Approximate values: calculated results with some random noise added.

The predicted metastable (+4/+5) level's depth below the conduction band minimum for the Si$_\text{Hf}$–N$_\text{i}$ center in m-hafnium dioxide, using approximate HSE, is about 5.52 eV.
The approximate r²SCAN prediction for the vacancy formation energy of diffusion of Mo-site Sn via Mo vacancies in Mo (molybdenum) (Im$\bar{3}$m, bcc) is about 3.10 eV.
In this work, the peak energy of the highest guest-atom jump for diffusion of In-site Ti via In vacancies in In$_2$O$_3$ (indium sesquioxide) (Ia$\bar{3}$, bixbyite, doubly negative) (remark: The lowest form's or the saddle's largest moves, in the smaller cell and then in HSE06, add up to over 0.8 Å, so HSE06's value is less sure) at the approximate r²SCAN level is 2.52 eV.
The predicted barrier height for holes going from Er$_2$O$_2$Se to ZrS$_3$ for trigonal Er$_2$O$_2$Se (01$\bar{1}$1)/monoclinic ZrS$_3$ (001) (remark: 4f levels left out), using approximate r2SCAN+rVV10 with HSE06 band edges, is about 1.57 eV.
The barrier height for holes going from MgGeAs$_2$ to Ba$_2$In$_2$O$_5$ for chalcopyrite MgGeAs$_2$ (001)/brownmillerite Ba$_2$In$_2$O$_5$ (100), according to approximate r2SCAN+rVV10 with HSE06 band edges, is about 1.1 eV.
For the migration energy (E$_m$) parallel to [0 0 1] of Nb migration by the vacancy mechanism in HfO2 (Pca21, polar orthorhombic, on Hf's site, paired with a vacancy of Hf, charge -3) (remark: The r2SCAN search in the smaller supercell gave a path whose top lies 0.3 eV above this path's highest saddle in that same cell), approximate r²SCAN yields 2.26 eV.
Approximate r²SCAN predicts the binding energy E$_b$ (positive if bound) for (V$_\text{O}$-V$_\text{Sn}$) (q = -1) formed from V$_\text{O}$ (q = +2) + V$_\text{Sn}$ (q = -3) for a vacancy of O next to a vacancy of Sn in rutile SnO2 (P42/mnm) (remark: v_O–v_Sn can rearrange into a lower defect; v_Sn can rearrange into a lower defect) to be about 4.02 eV.
The energy of segregation from the germanium interior to the interface for the Ge/Si(111) heterostructure with an interfacial Ge or Si atom replaced by Mg (1.95×10¹⁴ per cm²), according to approximate r²SCAN, is 0.04 eV.
Turning to Al0.375Ga0.625Sb/AlSb on GaSb(001), the approximate HSE06 with spin–orbit coupling barrier height for electrons going from Al$_{0.375}$Ga$_{0.625}$Sb to AlSb amounts to 0.30 eV.
